Surrogate-model predictions for possibly hypothetical materials

formula  space group  functional  surface energy σ [J m⁻²]
Nd₃MgCu₄(012) surface  Pmmn  ML-r2SCAN  1.04